Machine-learning estimates, not calculations

Calculations on Pm-3m RuAl(111) on Pm-3m TbZn(111) with ML-r2SCAN+rVV10 yield a work of separation per unit area of 4.3 J/m².
With ML-r2SCAN+rVV10, we obtain for P-3m1 Ti2O(01-11) on Fm-3m ZrC(100) a work of separation per unit area of 2.7 J/m².
With ML-r2SCAN+rVV10, we obtain for Zr2InN(0001) covered by WSi2(110) a work of separation per unit area of 4.5 J/m².
Calculations on AlInN2(010) [wurtzite (10-10)] covered by AuSn(10-10) with ML-r2SCAN+rVV10 (remark: this method failed a lab check: work of separation) yield a work of separation per unit area of 1.9 J/m².